Estimates, from a fitted model

Columns: ML-estimated bulk modulus [GPa]; ML-estimated Young's modulus [GPa]; ML-estimated formation enthalpy per atom [eV/atom]; ML-estimated atomic volume [Å³]
ScSbO3 | 59 85 -2.67 15.20
ScGa6 | 71 89 -0.32 18.01
K2Ir0.9Ru0.1O3 | 49.8 55 -1.41 16.68
TbIrGe3 | 120 132 -0.70 18.61
orthorhombic Zn4Sn2S7(SH)2 (Cmc21) | 34.3 49.1 -0.66 21.3
tetragonal NdSnPt3 (P4mm) | 138 136 -0.93 19.39
Fe0.95Ba0.045Mg0.0048Zn0.0002CO3 | 112 107 -1.61 10.14
Sr2Si2Pd | 58 85 -0.68 24.4
Al4GeC4 | 167 254 -0.15 11.73
SnCoPt | 184 156 -0.32 15.55
NiP2O6 | 81 126 -2.20 11.40
tetragonal K3GeO8 (I-42m) | 34.6 40.4 -1.21 14.76
Co0.83P1.17O3 | 70 98 -2.01 11.95
K0.15Li0.85AsF6 | 13.8 31.2 -2.60 12.17
Ca2B3 | 89 134 -0.36 15.25
Co2HoSb2 | 94 133 -0.54 18.68
orthorhombic TmNd7O12 (I212121) | 136 146 -3.75 16.30
Bi17S47 | 28.1 43.1 -0.26 23.9
Y2Ir2S7 | 106 127 -1.31 18.85
Mn3SnO7 | 167 201 -1.92 10.60
YVGe3 | 106 168 -0.58 17.97
tetragonal GaClO (P4/nmm) | 34.2 57 -1.89 18.15
Fe3O | 146 127 -0.54 11.06
Cr6CoPtO11 | 208 206 -2.05 10.38